Estimates, from a fitted model

For each compound: ML-estimated incompressibility [GPa]; ML-estimated Debye temperature [K]
Sn$_{2.86}$F$_{3.69}$O$_{0.31}$ [I-43d, #220]: 22.0, 190
NiRuP: 218, 390
Sr4B3NdO10: 85, 400
YZn$_2$O$_5$: 143, 460
LuNiTl: 94, 210
Ir$_5$P$_4$: 247, 300
Fe2SeOF2: 69, 330
Rb$_2$SeBr$_6$: 16.1, 140